# Neural-network predictions for known or invented materials

Q: What does ML-r²SCAN give for hexagonal Pd4MnZr [No. 191]?
A: The minimum unscreened plasma frequency is 3.45 eV.

Q: What does ML-r²SCAN give for trigonal AgPd2Mg6 [No. 164]?
A: The minimum unscreened plasma frequency is 6.79 eV.

Task: estimate the ML-r²SCAN result for monoclinic PdNi3Fe6Ga9Y3 [No. 8].
Answer: minimum unscreened plasma frequency 1.85 eV

Task: estimate the ML-r²SCAN result for monoclinic RhFeSb4 [No. 10].
Answer: minimum unscreened plasma frequency 1.31 eV

Q: What does ML-r²SCAN give for orthorhombic Sn2In4Cd3Zr27 [No. 25]?
A: The minimum unscreened plasma frequency is 2.17 eV.

Task: estimate the ML-r²SCAN result for orthorhombic CuPt2La2 [No. 71].
Answer: minimum unscreened plasma frequency 3.16 eV

Task: estimate the ML-r2SCAN+rVV10 result for orthorhombic Cu4Ga2Te3O3 [No. 44].
Answer: minimum unscreened plasma frequency 0.98 eV

Task: estimate the ML-r²SCAN result for orthorhombic VMnCa [No. 62].
Answer: minimum unscreened plasma frequency 1.32 eV

Task: estimate the ML-r2SCAN+rVV10 result for La4SnSiSe2 [P2/m].
Answer: minimum unscreened plasma frequency 1.38 eV

Task: estimate the ML-r²SCAN result for tetragonal ZnIr2Y [No. 123].
Answer: minimum unscreened plasma frequency 5.24 eV

Task: estimate the ML-r²SCAN result for Ca2LaIr [Pnma].
Answer: minimum unscreened plasma frequency 1.50 eV

Task: estimate the ML-r²SCAN result for monoclinic Sn3CoCa3 [No. 12].
Answer: minimum unscreened plasma frequency 1.14 eV

Q: What does ML-r²SCAN give for orthorhombic Ni2TiZr2 [No. 71]?
A: The minimum unscreened plasma frequency is 2.91 eV.

Task: estimate the ML-r²SCAN result for orthorhombic AlVSc4O [No. 63].
Answer: minimum unscreened plasma frequency 0.97 eV

Q: What does ML-r²SCAN give for PdSi2La [P21/m]?
A: The minimum unscreened plasma frequency is 2.63 eV.

Q: What does ML-r2SCAN+rVV10 give for orthorhombic Ce2RbTe6 [No. 71]?
A: The minimum unscreened plasma frequency is 0.04 eV.

Task: estimate the ML-r²SCAN result for tetragonal pentacopper silicide [No. 123].
Answer: minimum unscreened plasma frequency 6.68 eV

Q: What does ML-r²SCAN give for orthorhombic GaIn2ZnSr2 [No. 44]?
A: The minimum unscreened plasma frequency is 2.59 eV.

Task: estimate the ML-r²SCAN result for orthorhombic Au5PtMg6 [No. 71].
Answer: minimum unscreened plasma frequency 7.48 eV

Task: estimate the ML-r²SCAN result for trigonal Pr3I4Ga4 [No. 156].
Answer: minimum unscreened plasma frequency 0.54 eV

Task: estimate the ML-r2SCAN+rVV10 result for orthorhombic Pt19GaMn4Zr2 [No. 38].
Answer: minimum unscreened plasma frequency 2.48 eV

Task: estimate the ML-r²SCAN result for monoclinic Mg2Pd5 [No. 15].
Answer: minimum unscreened plasma frequency 3.55 eV

Task: estimate the ML-r²SCAN result for tetragonal Ga6RhLa [No. 123].
Answer: minimum unscreened plasma frequency 4.07 eV

Task: estimate the ML-r²SCAN result for Y2NiPtAl4 [P63mc].
Answer: minimum unscreened plasma frequency 2.61 eV

Q: What does ML-r2SCAN+rVV10 give for Mn3CrSe8 [R-3m]?
A: The minimum unscreened plasma frequency is 1.69 eV.

Q: What does ML-r²SCAN give for triclinic Pt2PdY5Se3S4 [No. 1]?
A: The minimum unscreened plasma frequency is 0.69 eV.

Q: What does ML-r²SCAN give for Th3La [R-3m]?
A: The minimum unscreened plasma frequency is 4.43 eV.

Task: estimate the ML-r²SCAN result for monoclinic Ru2Ga3Zn5Y6 [No. 9].
Answer: minimum unscreened plasma frequency 1.68 eV

Q: What does ML-r²SCAN give for orthorhombic Zn3CoV12 [No. 47]?
A: The minimum unscreened plasma frequency is 1.97 eV.

Task: estimate the ML-r²SCAN result for orthorhombic Nd12NaTe14 [No. 25].
Answer: minimum unscreened plasma frequency 2.15 eV

Task: estimate the ML-r²SCAN result for tetragonal AlVC2 [No. 142].
Answer: minimum unscreened plasma frequency 1.77 eV

Q: What does ML-r²SCAN give for hexagonal Cu2RuY2 [No. 175]?
A: The minimum unscreened plasma frequency is 2.62 eV.